Machine-learning estimates, not calculations

Calculations on I-42m Cu2ZnGeSe4(101) on C2/c ZnSiO3(110) with ML-predicted r²SCAN+rVV10 yield an interfacial work of separation of 0.7 J/m².
With ML-predicted r²SCAN+rVV10, we obtain for P63/mmc Pt2B(0001) on Fm-3m Ag(100) an interfacial work of separation of 2.9 J/m².
With ML-predicted r²SCAN+rVV10, we obtain for cubic TaN(100) on top of orthorhombic SiS2(110) (remark: this method failed a lab check: work of separation) an interfacial work of separation of 0.5 J/m².
Calculations on cubic YIr2(111) on top of cubic MgAu(110) with ML-predicted r²SCAN+rVV10 yield an interfacial work of separation of 2.8 J/m².
With ML-predicted r²SCAN+rVV10, we obtain for Pm-3m YPt3(111) on Pnma Ca2SiO4(010) (remark: this method failed a lab check: work of separation) an interfacial work of separation of 1.4 J/m².
Calculations on Fm-3m Pd(110) on Pnma SrTa2O6(100) with ML-predicted r²SCAN+rVV10 (remark: this method failed a lab check: work of separation) yield an interfacial work of separation of 1.2 J/m².
With ML-predicted r²SCAN+rVV10, we obtain for antiperovskite Ti3InN(100) on top of cubic Ca(100) an interfacial work of separation of 1.4 J/m².
Calculations on monoclinic TaSb2(10-1) on top of rhombohedral AgScO2(0001) with ML-predicted r²SCAN+rVV10 (remark: this method failed a lab check: work of separation) yield an interfacial work of separation of 1.4 J/m².
Calculations on orthorhombic HfSi2(010) on top of X1-La2SiO5(100) with ML-predicted r²SCAN+rVV10 (remark: this method failed a lab check: work of separation) yield an interfacial work of separation of 1.3 J/m².
With ML-predicted r²SCAN+rVV10, we obtain for hexagonal SrAg5(11-21) on top of rhombohedral Al2O3(0001) (remark: this method failed a lab check: work of separation) an interfacial work of separation of 1.5 J/m².
With ML-predicted r²SCAN+rVV10, we obtain for body-centered tetragonal In(101) on top of trigonal MgBr2(0001) (remark: this method failed a lab check: work of separation) an interfacial work of separation of 0.2 J/m².
With ML-predicted r²SCAN+rVV10, we obtain for Ru(0001) on top of Nb2C(01−11) (anti-CdI2 type) (remark: this method has passed no lab check, and failed one on pairs that react) an interfacial work of separation of 4.8 J/m².
Calculations on bcc V(110) on top of hexagonal Cd(10-11) with ML-predicted r²SCAN+rVV10 yield an interfacial work of separation of 2.8 J/m².
With ML-predicted r²SCAN+rVV10, we obtain for tetragonal TiGa3(001) on top of Heusler Co2MnSn(111) an interfacial work of separation of 4 J/m².
With ML-predicted r²SCAN+rVV10, we obtain for CoAl(110) on top of Ta2B(101) (CuAl2 type) (remark: this method has passed no lab check, and failed one on pairs that react) an interfacial work of separation of 4.3 J/m².
With ML-predicted r²SCAN+rVV10, we obtain for half-Heusler YPtSb(110) on top of rhombohedral RbTmS2(10-11) an interfacial work of separation of 1 J/m².